Neural-network predictions for known or invented materials:

When cesium yttrium manganese selenide (CsYMnSe₃) (space group C2/m, #12) (T/K = 300) is calculated with ML-r2SCAN+rVV10, the heat capacity weighted anharmonic linewidth percent of frequency is 1.78.
When strontium tin oxide (Sr₃SnO₅) (space group P4/ncc, #130) (T/K = 300) is calculated with ML-DFT-r2SCAN, the heat capacity weighted anharmonic linewidth percent of frequency is 4.01.